Learned estimates of DFT results for materials that may not exist (not calculations)

strontium oxide (100) with a SrTiN<sub>2</sub>(001) overlayer by ML-r2SCAN+rVV10 with HSE06 band edges => valence offset (film less substrate) 1.9 eV
SiGe<sub>2</sub>As<sub>3</sub> in C2/m, no. 12, (2 0 3) face by ML-optB86b-vdW => ionization potential 5.2 eV